ML estimates for real and hypothetical materials.

Within ML-r²SCAN with HSE06's shift, non-crystalline Hf-Y-P-O (cation ratio Hf:Y:P = 77:17:6) (remark: a learned potential made the glass; this method failed a lab check) is found to have an estimated Tauc gap of 5.5 eV.

Within ML-r²SCAN with HSE06's shift, non-crystalline aluminum lithium oxide (Al0.64Li0.36O1.14) (remark: a learned potential made the glass; this method failed a lab check) is found to have an estimated Tauc gap of 5.5 eV.

non-crystalline Si20.9B12Ti7.2O31.1N28.7 was studied in ML-r²SCAN with HSE06's shift (remark: a learned potential made the glass; this method failed a lab check), where its estimated Tauc gap equals 3.5 eV.

Within ML-r²SCAN with HSE06's shift, non-crystalline Ge-Te-S (29 at.% Te and 20 at.% S, balance Ge) (remark: a learned potential made the glass; this method failed a lab check) is found to have an estimated Tauc gap of 0.5 eV.

Within ML-r²SCAN with HSE06's shift, non-crystalline (Hf0.37Si0.34Zr0.29)O2 (remark: a learned potential made the glass; this method failed a lab check) is found to have an estimated Tauc gap of 5.5 eV.

amorphous I35Mg65 was studied in ML-r²SCAN with HSE06's shift (remark: a learned potential made the glass; this method failed a lab check), where its estimated Tauc gap equals 2.1 eV.

non-crystalline tantalum barium oxide (Ta0.69Ba0.31O2.035) was studied in ML-r²SCAN with HSE06's shift (remark: a learned potential made the glass; this method failed a lab check), where its estimated Tauc gap equals 5.0 eV.

Within ML-r²SCAN with HSE06's shift, non-crystalline S-Se-Sb (38 at.% Se and 16 at.% Sb, balance S) (remark: a learned potential made the glass; this method failed a lab check) is found to have an estimated Tauc gap of 1.5 eV.

Within ML-r²SCAN with HSE06's shift, non-crystalline zirconium tantalum hafnium oxide (Zr0.48Ta0.3Hf0.22O2.15) (remark: a learned potential made the glass; this method failed a lab check) is found to have an estimated Tauc gap of 4.9 eV.

non-crystalline hafnium aluminum germanium oxide (Hf0.48Al0.31Ge0.21O1.845) was studied in ML-r²SCAN with HSE06's shift (remark: a learned potential made the glass; this method failed a lab check), where its estimated Tauc gap equals 5.4 eV.

Within ML-r²SCAN with HSE06's shift, non-crystalline K50.4Si9.6O31.2N8.8 (remark: a learned potential made the glass; this method failed a lab check) is found to have an estimated Tauc gap of 2.7 eV.

Within ML-r²SCAN with HSE06's shift, amorphous Zr45In18Se37 (remark: a learned potential made the glass; this method failed a lab check) is found to have an estimated Tauc gap of 2.1 eV.

amorphous Nb44Zr38Al18 oxide was studied in ML-r²SCAN with HSE06's shift (remark: a learned potential made the glass; this method failed a lab check), where its estimated Tauc gap equals 4.3 eV.

Within ML-r²SCAN with HSE06's shift, non-crystalline Se-Sn (38 at.% Sn, balance Se) (remark: a learned potential made the glass; this method failed a lab check) is found to have an estimated Tauc gap of 0.9 eV.

amorphous Hf52Sr25As23 oxide was studied in ML-r²SCAN with HSE06's shift (remark: a learned potential made the glass; this method failed a lab check), where its estimated Tauc gap equals 5.2 eV.

non-crystalline Si32.1Y9.1O20.6N38.2 was studied in ML-r²SCAN with HSE06's shift (remark: a learned potential made the glass; this method failed a lab check), where its estimated Tauc gap equals 4.5 eV.